RbUO2(NO3)3 (R-3c) / ML-r2SCAN+U / C<sub>12</sub>: 11 GPa